The numbers that follow are not calculations or measurements: all are machine-learned estimates of what the specified method would give. Some random noise has been added.

Checked the estimated HSE06 trapping energy (energy released when the neutral cluster binds one more neutral interstitial) for one Ni atom in an interstitial position bound to a monovacancy with one Sb substituted in its first shell in silicon and got 3.1 eV.
Q: What is the estimated HSE06 trapping energy (energy released when the neutral cluster binds one more neutral interstitial) for one Na atom in an interstitial position held at the vacancy-centred Sb3V cluster in Ge (Fd-3m)? A: about 0.74 eV.
Estimated HSE06 predicts the interstitial-to-cluster binding energy for silicon containing an interstitial F atom attached to the Zn2V cluster (remark: all defects neutral) to be 3.0 eV.
Turning to substitutional Co paired with Fe on a host lattice site at nearest-neighbour distance in germanium, the estimated HSE06 neutral binding energy (referenced to the two isolated neutral defects, positive if pairing is favoured) amounts to 0.8 eV.
At the estimated HSE06 level, the binding energy (cost of moving the two defects far apart, all species neutral) for SiGe containing the Si vacancy and N on the Ge sublattice as nearest neighbours is 2.2 eV.
When the first-neighbour pair formed by the As-on-Ge substitution and Ru at a site normally held by Ge in SiGe is treated with estimated HSE06, the pair stabilization energy (energy saved by combining two neutral defects into a neutral complex) is 1.2 eV.
Question: For a single S interstitial bound to the TeV complex in Ge (Fd-3m), what is the trap binding energy (last interstitial only, all species neutral, positive if trapped) in estimated HSE06? Answer: 3.2 eV.
For reference, the estimated HSE06 binding energy for Co on the Si sublattice with Cd occupying one Ge site as its nearest neighbour in SiGe, ordered as zinc blende (the real alloy is random) (remark: all defects neutral) is 0.4 eV.
If estimated HSE06 is used for the nearest-neighbour pair of one Re atom in place of a host Si atom and Mn substituting for Si in SiGe, ordered as zinc blende (the real alloy is random) (remark: all defects neutral), the resulting binding energy is 0.7 eV.
We consider the nearest-neighbour pair of substitutional Sn on the Si site and vanadium at a site normally held by Si in SiGe, for which the estimated HSE06 pair stabilization energy (energy saved by combining two neutral defects into a neutral complex) is 0.3 eV.
